ML-r2SCAN with HSE06 band edges gives Si(110) covered by VP, with S segregation (remark: this method failed a lab check) an electron barrier of 0.37 eV.